Calculated results with some random noise added

Compound; Symmetry; System; Functional; Remark; Result
SiC; -; Bi(Si) diffusing via V(Si) in charge state +1, 4H, unpaired electrons: 2; approximate HSE06; -; migration enthalpy (within the (0 0 1) plane) 6.52 eV
bulk hexagonal BN; -; Ru on interstitial sites with charge +1, unpaired electrons: 1; approximate HSE06; "If the spin changes on the way, to 3 unpaired electrons, the barrier in r2SCAN could be as low as 1.15 eV; If the spin changes on the way, to 3 unpaired electrons, the barrier in HSE06 could be as low as 1.23 eV"; migration barrier (within the (0 0 1) plane) 1.41 eV
Ga2O3; C2/m; F_i^+1, β-phase; approximate r2SCAN; "The lowest form's or the saddle's largest moves, in the smaller cell and then in HSE06, add up to over 0.8 Å, so HSE06's value is less sure; At the highest saddle the closed shell isn't the lowest electronic state"; hopping barrier for long-range diffusion (along [0 1 0]) 1.47 eV
LaAlO3; -; Co_int [+1], rhombohedral; approximate HSE06; "At the highest saddle the closed shell isn't the lowest electronic state; If the spin changes on the way, to 2 unpaired electrons, the barrier in r2SCAN could be as low as 1.99 eV; If the spin changes on the way, to 2 unpaired electrons, the barrier in HSE06 could be as low as 1.74 eV"; migration barrier (along [1 2 -1]) 2.8 eV
WSe2; -; Mn_i carrying total charge +2, bulk 2H, unpaired electrons: 5; approximate HSE06; -; migration barrier (within the (0 0 1) plane) 0.89 eV
BeO; -; As interstitial in the -1 charge state, wurtzite; approximate r2SCAN; -; long-range migration barrier (in all three dimensions) 0.6 eV
HfO2; Pca21; Ta_Hf–V_Hf pair in the -3 charge state, polar orthorhombic; approximate HSE06; -; kinetic barrier to long-range diffusion (along [0 0 1]) 3.27 eV
GaSb; F-43m; mobile interstitial Cr with charge +1, zinc-blende, unpaired electrons: 5; approximate r2SCAN; -; activation energy for migration (in all three dimensions) 0.55 eV